Output of a DFT surrogate for real and hypothetical materials.

At the ML-RPBE level, a (210)-oriented TaB surface [No. 62] shows an adsorption energy of C by RPBE of 1.64 eV.

According to ML-RPBE, a (110)-oriented Bi₂Nd₄O₉ surface [No. 55] has an adsorption energy of H by RPBE of 0.24 eV.